These calculated values have been blurred a little, so none is exact

Task: estimate the approximate HSE06 result for the N–Li complex (N_O–Liᵢ) in m-HfO₂ (remark: N_O–Li_i(+6) may not be converged; N_O(+5) may not be converged).
Answer: binding energy (positive if they attract) (N_O(+5) + Li_i(+1) → N_O–Li_i(+6)) -0.05 eV